These calculated values have been blurred a little, so none is exact

approximate DFT-HSE06 run on bixbyite In₂O₃, Zn substituting for In paired with Mg substituting for In finished: complex binding energy ((Mg_In-Zn_In)⁰ formed from Mg_In⁰ + Zn_In⁰, energy released on pairing) = 1.2 eV
approximate DFT-HSE06 run on β-Ga2O3 [C2/m], S on O's site next to Ti on Ga's site finished: E(+1/0) - E_VBM = 3.25 eV
approximate DFT-HSE06 run on monoclinic HfO2 [P21/c], Sn on Hf's site next to Ti on Hf's site finished: complex binding energy ((Sn_Hf-Ti_Hf)⁻³ formed from Sn_Hf⁻² + Ti_Hf⁻¹, energy released on pairing) = -0.07 eV
approximate DFT-HSE06 run on GaN, Li substituting for Ga paired with F substituting for N finished: complex binding energy ((F_N-Li_Ga)⁰ formed from F_N⁺² + Li_Ga⁻², energy released on pairing) = 2.82 eV
approximate DFT-HSE06 run on m-ZrO₂, N substituting for O paired with C substituting for O (remark: a level of C_O–N_O may be missing) finished: E(+5/+3) - E_VBM = 2.15 eV
approximate DFT-HSE06 run on 4H-SiC [P63mc], Be on Si's site next to Be on Si's site (remark: Be_Si–Be_Si can rearrange into a lower defect) finished: E(-1/-2) - E_VBM = 0.97 eV
approximate DFT-HSE06 run on α-quartz GeO2 [P3121], Al on Ge's site next to a vacancy of O finished: complex binding energy ((Al_Ge-Va_O)⁰ formed from Al_Ge⁻¹ + Va_O⁺¹, energy released on pairing) = 1.19 eV
approximate DFT-HSE06 run on 2H-WSe₂, vacant Se site paired with P substituting for Se (remark: P_Se–v_Se(-2) has its parts in two layers) finished: E(-1/-2) - E_VBM = 1.6 eV
approximate DFT-r2SCAN run on ordered crystalline InGaZnO₄, Feᵢ diffusion, charge state +3, unpaired electrons: 5 finished: migration energy along [0 1 0] = 1.16 eV
approximate DFT-HSE06 run on diamond cubic Si [Fd-3m], Sb on Si's site next to interstitial O finished: complex binding energy (Fermi level at the conduction band minimum, energy released on pairing) = 0.02 eV
approximate DFT-HSE06 run on α-quartz SiO₂ [P3₂21], vacant O site paired with P substituting for Si (remark: P_Si–v_O(-3) is lower with its parts further apart; P_Si–v_O(-3) may not be converged; at or just beyond a band edge in HSE06) finished: E(-1/-3) - E_VBM = 7.67 eV
approximate DFT-r2SCAN run on ordered zinc-blende InGaAs₂, Liᵢ diffusion, charge state +1 finished: energy barrier for migration within the (0 0 1) plane = 0.69 eV
approximate DFT-HSE06 run on AlN, Si substituting for Al paired with Sc substituting for Al finished: E(+1/0) - E_VBM = 4.84 eV
approximate DFT-HSE06 run on zinc-blende CdTe [F-43m], Cl on Te's site next to Ga on Cd's site finished: complex binding energy (neutral pair from neutral constituents, energy released on pairing) = 0.88 eV
approximate DFT-HSE06 run on α-Al2O3 [R-3c], C on O's site next to Ti on Al's site finished: complex binding energy (neutral pair from neutral constituents, energy released on pairing) = 2.39 eV
approximate DFT-HSE06 run on diamond (C), Be at a substitutional site paired with Al at a substitutional site finished: E(0/-1) - E_VBM = 1.54 eV
approximate DFT-HSE06 run on hexagonal BN, Be substituting for B paired with Be substituting for B finished: complex binding energy (neutral pair from neutral constituents, energy released on pairing) = 1.11 eV
approximate DFT-HSE06 run on Si₂N₂O [Cmc2₁], interstitial H atom paired with a vacant O site (remark: the atom fills the vacancy) finished: complex binding energy (neutral pair from neutral constituents, energy released on pairing) = 1.57 eV
approximate DFT-HSE06 run on α-SnO [P4/nmm], In substituting for Sn paired with In substituting for Sn finished: complex binding energy (Fermi level at the valence band maximum, energy released on pairing) = 0.77 eV
approximate DFT-HSE06 run on HfSiO₄ [I4₁/amd], vacant O site paired with F substituting for O (remark: the host may rearrange around F_O(-1)) finished: complex binding energy ((F_O-Va_O)⁻² formed from F_O⁻¹ + Va_O⁻¹, energy released on pairing) = 0.52 eV
approximate DFT-HSE06 run on hexagonal La₂O₃, Sr substituting for La paired with N substituting for O finished: E(-1/-2) - E_VBM = 2.68 eV
approximate DFT-HSE06 run on β-Si₃N₄, Ti substituting for Si paired with a Si antisite on the N site finished: E(+1/0) - E_VBM = 2.28 eV
approximate DFT-HSE06 run on rhombohedral LiTaO₃, Pᵢ diffusion, charge state +3 finished: energy barrier for migration within the (0 0 1) plane = 3.04 eV
approximate DFT-r2SCAN run on ordered ferroelectric HfZrO₄, Mnᵢ diffusion, charge state +3, unpaired electrons: 4 finished: migration energy along [1 0 0] = 2.33 eV
approximate DFT-r2SCAN run on rhombohedral LaAlO₃, Geᵢ diffusion, charge state +4 finished: migration energy along [1 2 1̄] = 0.8 eV
approximate DFT-HSE06 run on rutile SnO2 [P42/mnm], Al on Sn's site next to Ta on Sn's site finished: complex binding energy (neutral pair from neutral constituents, energy released on pairing) = 3.02 eV
approximate DFT-HSE06 run on zinc-blende SiGe [F-43m], P on Si's site next to a vacancy of Si, an ordered alloy (remark: P_Si–v_Si(-2) can rearrange into a lower defect; P_Si–v_Si(-3) can rearrange into a lower defect; P_Si–v_Si can rearrange into a lower defect) finished: E(-2/-3) - E_VBM = 1.39 eV
approximate DFT-HSE06 run on Ge, Ga-vacancy complex finished: complex binding energy ((Ga_Ge-Va_Ge)⁻¹ formed from Ga_Ge⁻¹ + Va_Ge⁰, energy released on pairing) = 0.64 eV
approximate DFT-HSE06 run on zircon-type ZrSiO₄, Geᵢ diffusion, charge state 0 finished: migration energy along [0 0 1] = 0.56 eV
approximate DFT-HSE06 run on antiferrodistortive SrTiO₃, vacant Ti site paired with Nb substituting for Ti (remark: sensitive to the host's soft mode; the perfect host can distort, which the reference lacks; the host may rearrange around Nb_Ti–v_Ti(0); Nb_Ti–v_Ti can rearrange into a lower defect; the host may rearrange around v_Ti(0); v_Ti can rearrange into a lower defect) finished: complex binding energy (neutral pair from neutral constituents, energy released on pairing) = 1.83 eV
approximate DFT-HSE06 run on wurtzite BeO, interstitial H atom paired with a vacant Be site finished: complex binding energy ((Va_Be-Hᵢ)⁻³ formed from Va_Be⁻² + Hᵢ⁻¹, energy released on pairing) = -0.52 eV
approximate DFT-HSE06 run on GaAs, vacant Ga site paired with an As antisite on the Ga site (remark: As_Ga–v_Ga(+1) can rearrange into a lower defect; As_Ga–v_Ga can rearrange into a lower defect; v_Ga can rearrange into a lower defect) finished: complex binding energy ((As_Ga-Va_Ga)⁺¹ formed from As_Ga⁺² + Va_Ga⁻¹, energy released on pairing) = 1.32 eV